These calculated values have been blurred a little, so none is exact.

For the segregation energy (from the interior of Ge) for C replacing Ge or Si at the interface between Ge and the Si(001) substrate (2D concentration of 0.84×10¹⁴ atoms per cm²), the approximate DFT (r2SCAN) value is about -0.38 eV.
With exchange and correlation described by approximate DFT (r2SCAN), the segregation energy (from the interior of Si0.5Ge0.5) for In in place of Ge or Si at the interface of Si0.5Ge0.5 on Si(110) (0.6×10¹⁴ per cm²) (remark: the alloy is an ordered stand-in) is about -0.06 eV.
The segregation energy (from the interior of Ge) obtained with approximate DFT (r2SCAN) for substitutional In on the Ge site at the GaAs/Ge(001) interface (2D concentration of 0.78×10¹⁴ atoms per cm²) is -0.64 eV.
In the case of interstitial Li at the GaAs/Ge(001) interface (2D concentration of 1.55×10¹⁴ atoms per cm²), the segregation energy (from the interior of GaAs) from approximate DFT (r2SCAN) is about -0.21 eV.
What does approximate DFT (r2SCAN) give for the segregation energy (from the interior of AlN) of the Bi-on-N substitutional defect at the interface of AlN on (0001)-oriented GaN (2D concentration of 2.85×10¹⁴ atoms per cm²)? about -2.08 eV.
In approximate hybrid DFT (HSE06), the segregation energy (from the interior of Si) associated with Tl replacing Ge or Si at the interface between Ge and the Si(110) substrate (2D concentration of 1.59×10¹⁴ atoms per cm²) is -0.3 eV.
Using approximate hybrid DFT (HSE06), we find that the segregation energy (from the interior of Al0.25Ga0.75As) for Cd in place of Al or Ga at the interface of Al0.25Ga0.75As on GaAs(001) (1.56×10¹⁴ per cm²) is about 0.00 eV.
The predicted segregation energy (from the interior of GaAs) for Mn substituting for Ga or In at the In$_{0.5}$Ga$_{0.5}$P/GaAs(001) interface (2D concentration of 1.56×10¹⁴ atoms per cm²), using approximate hybrid DFT (HSE06), is -0.21 eV.
The value we adopt for the approximate DFT (r2SCAN) segregation energy (from the interior of Si) of Zn in place of Ge or Si at the interface of Ge on Si(110) (0.8×10¹⁴ per cm²) is about -0.85 eV.
For reference, the approximate DFT (r2SCAN) segregation energy (from the interior of GaN) for Cl_i at the Al$_{0.25}$Ga$_{0.75}$N/GaN(0001) heterointerface (2D concentration of 2.85×10¹⁴ atoms per cm²) (remark: a nearly equal site gives another shift) is about -0.07 eV.
The approximate DFT (r2SCAN) data give the segregation energy (from the interior of GaN) for Sc substituting for Al or Ga at the Al$_{0.25}$Ga$_{0.75}$N/GaN(0001) interface (2D concentration of 0.95×10¹⁴ atoms per cm²) as -0.1 eV.
Using approximate DFT (r2SCAN), we find that the segregation energy (from the interior of Si) for C replacing Ge or Si at the interface between Ge and the Si(001) substrate (2D concentration of 0.84×10¹⁴ atoms per cm²) is -0.06 eV.
The approximate hybrid DFT (HSE06) value of the segregation energy (from the interior of Ge) for substitutional P on the Ge site at the GaAs/Ge(110) interface (2D concentration of 1.46×10¹⁴ atoms per cm²) is -0.16 eV.
Using approximate DFT (r2SCAN), we find that the segregation energy (from the interior of Si0.5Ge0.5) for gallium occupying Ge or Si lattice sites at the interface of Si$_{0.5}$Ge$_{0.5}$ on (111)-oriented silicon (2D concentration of 1.95×10¹⁴ atoms per cm²) (remark: the alloy is an ordered stand-in) is about 0.04 eV.
